ML estimates for real and hypothetical materials (not first-principles results)

crystal	method	estimated second layer's gap [eV]
InGaAs (In fraction 0.1875)/InP heterostructure grown on Si0.75Ge0.25(110)	ML-HSE06 with spin–orbit coupling	0.97
CdS0.4375Se0.5625/In0.0625Al0.9375As on GaSb(001)	ML-HSE06 with spin–orbit coupling	1.18
AlAsP (P fraction 0.9375)/AlGaAs (Al fraction 0.75) heterostructure grown on GaAs(001)	ML-HSE06 with spin–orbit coupling	1.97
CdS/InAsP (P fraction 0.625) heterostructure grown on In0.75Al0.25As(001)	ML-HSE06 with spin–orbit coupling	0.92
ZnCdS (Zn fraction 0.8125)/ZnS heterostructure grown on GaP(001)	ML-HSE06 with spin–orbit coupling	3.27
SiSn (Sn fraction 0.125)/InAlP (In fraction 0.75) heterostructure grown on Si(001)	ML-HSE06 with spin–orbit coupling	1.41
Al0.875Ga0.125As0.75P0.25/AlP on GaAs(001)	ML-HSE06 with spin–orbit coupling	1.88
In0.5Ga0.5As0.5P0.5/CdS on In0.625Al0.375As(001)	ML-HSE06 with spin–orbit coupling	2.01